Compound  Space group  System  Functional  Remark  Result
PtSi(210)–Os(0001) interface  -  -  ML-r²SCAN+rVV10  this method failed a lab check  work of separation 3.50 J/m²
FeBaSe  P2_1/c  V_Fe, at the allowed chemical potentials that minimize its formation energy  ML-r²SCAN with HSE06 band edges  further charges may be stable  formation energy with Fermi level in mid gap 0.62 eV
FeRh2Ir2(101) slab  Immm  -  ML-DFT-r2SCAN  -  work function 4.82 eV
silver metagermanate(011) slab  Imm2  -  an ML model of the study of adsorption in HSE06+D4 (starting from r²SCAN+rVV10's structures)  -  adsorption energy of CO by HSE06+D4 -1.00 eV
double-layer ZrTe5  -  -  ML-r²SCAN+rVV10  this method failed a lab check  work of separation 0.270 J/m²
NiVO3  P42/mnm  -  ML-r²SCAN+U  -  predicted band gap 1.22 eV
Ag2GeS3  Cmc2_1  neutral V_Ag, Ag-rich  ML-r²SCAN+rVV10  -  defect formation energy 0.78 eV
double-layer SrGa2O4  -  -  ML-r²SCAN+rVV10  this method failed a lab check  work of separation 0.398 J/m²